Surrogate-model predictions

Within ML-predicted HSE06, the nearest-neighbour configuration of one Pd atom in place of a host Si atom and a vacant Si site in silicon is found to have a binding energy (Fermi level at the conduction band's bottom) of 2.95 eV.
The Y_Hf–V_Hf complex, q = -5 in monoclinic HfO2 was studied in ML-predicted HSE06, where its energy barrier for diffusion (excluding formation) equals 2.78 eV.